Estimates, from a fitted model

compound | ML-estimated band gap [electronvolts]
ZnCd$_{0.02}$Hg$_{0.98}$C$_4$S$_4$N$_4$ (I$\bar{4}$) = 3.3
Be(CuS)2 = 2.6
Tl$_6$Cd$_{0.25}$Cu$_{0.75}$W$_2$O$_{10}$ = 2.3
AsOYbZn (P4/nmm) = 1.3
BaSrTeZnO6 = 3.9
LiSn$_2$H$_3$O$_6$ = 4.3
K3.5Rb1.5Ti6AgSe27 = 1.2
BaInGaO4 = 3.6
CaSe0.1S0.9 = 4.3
Rb$_{0.21}$Cs$_{0.79}$PbI$_3$ = 1.9
Zr$_2$Zn$_2$PN$_3$ = 1.6
CsP$_2$S$_6$ = 3.0
Li2Zn0.02P12Pb8.98O40 = 4.9
PSPt (Pca2$_1$) = 1.3
CrGeS$_3$ = 1.4
Na$_{0.93}$K$_{0.07}$AsSe$_2$ = 1.9
K$_2$Ti$_{0.97}$Ta$_{0.03}$S$_3$ = 1.8
Mg$_3$Sc$_4$V$_6$O$_{24}$ = 3.2
Ba2Sr0.42Ca0.58B2O6 = 5.9
RuS$_{1.9404}$O$_{0.0196}$ = 1.4
NaIn3P2O2 = 1.6
Na$_2$(N$_3$)I = 4.5
LiNb$_4$MoAs$_4$O$_{16}$ = 2.1
CsGd2PtTe4 = 0.8